Neural-network predictions for known or invented materials:

When BaCdO2 (P21/m) is calculated with ML-r2SCAN meta-GGA, the r2SCAN-calculated gap in the absence of spin-orbit effects is 1.9 eV.
When Cl4 La1 N3 S4 (P-1, no. 2) is calculated with ML-r2SCAN meta-GGA, the r2SCAN-calculated gap in the absence of spin-orbit effects is 2.3 eV.
When Ba2 F1 O8 S3 Sb1 (Cm, no. 8) is calculated with ML-r2SCAN meta-GGA, the r2SCAN-calculated gap in the absence of spin-orbit effects is 3.9 eV.
When C38H30Cl2S2W2Li (P-1, no. 2) is calculated with ML-r2SCAN meta-GGA, the r2SCAN-calculated gap in the absence of spin-orbit effects is 1.2 eV.
We ran ML-r2SCAN meta-GGA on F46 Fr7 Mg8 Tl7 Zn1 (C222, no. 21) and found that its r2SCAN-calculated gap in the absence of spin-orbit effects is 3.4 eV.
We ran ML-r2SCAN meta-GGA on C11H15AsO (P-1, no. 2) and found that its r2SCAN-calculated gap in the absence of spin-orbit effects is 3.6 eV.
When Rb3Tl3SnBr8 (C2/c) is calculated with ML-r2SCAN meta-GGA, the r2SCAN-calculated gap in the absence of spin-orbit effects is 3.1 eV.
When B1 Ga1 O4 Zn1 (Cmcm, no. 63) is calculated with ML-r2SCAN meta-GGA, the r2SCAN-calculated gap in the absence of spin-orbit effects is 2.9 eV.
We ran ML-r2SCAN meta-GGA on Li12 O14 Si5 (P2_12_12_1, no. 19) and found that its r2SCAN-calculated gap in the absence of spin-orbit effects is 4.0 eV.
We ran ML-r2SCAN meta-GGA on Cs2 Te3 Ti1 (Cmcm, no. 63) and found that its r2SCAN-calculated gap in the absence of spin-orbit effects is 0.7 eV.
When As6 C4 Cs3 I3 Si1 (P1, no. 1) is calculated with ML-r2SCAN meta-GGA, the r2SCAN-calculated gap in the absence of spin-orbit effects is 1.9 eV.
When Ca3 O13 Sr2 V3 (P-1, no. 2) is calculated with ML-r2SCAN meta-GGA, the r2SCAN-calculated gap in the absence of spin-orbit effects is 2.7 eV.
We ran ML-r2SCAN meta-GGA on Ga1 Te3 Tl1 (P2_1/c, no. 14) and found that its r2SCAN-calculated gap in the absence of spin-orbit effects is 1.0 eV.
We ran ML-r2SCAN meta-GGA on C11H12N2OCr (P-1, no. 2) and found that its r2SCAN-calculated gap in the absence of spin-orbit effects is 2.6 eV.
When Mg1 Na4 P2 (R-3m, no. 166) is calculated with ML-r2SCAN meta-GGA, the r2SCAN-calculated gap in the absence of spin-orbit effects is 1.4 eV.
When Ba6 Hf1 Li6 Si1 Te13 (P-1, no. 2) is calculated with ML-r2SCAN meta-GGA, the r2SCAN-calculated gap in the absence of spin-orbit effects is 1.1 eV.